Estimates, from a fitted model

Columns: ML-estimated band gap E_g [eV]; ML-estimated highest phonon frequency [cm-1]; ML-estimated thermal conductivity κ [W/(cm K)]; ML-estimated volume per atom [Å³]; ML-estimated Debye temperature [K]
Na13Cr3Cl22 is 2.85 322 0.0108 23.3 251
Na3TeP3S11 is 2.49 581 0.0097 24.5 220
Ba0.7Sr0.3CaSi is 1.01 246 0.0113 32.0 259
Ti0.25Zr0.75Se3Pb is 0.82 279 0.0058 25.7 180
Si4P4Mn is 1.22 526 0.079 17.08 556
Ga2Fe2Bi1.75B0.25O9 is 2.36 920 0.0263 12.64 367
Mg3AsP is 1.39 348 0.0359 21.0 422
Ba2SmGaS5 is 3.00 396 0.0095 26.0 259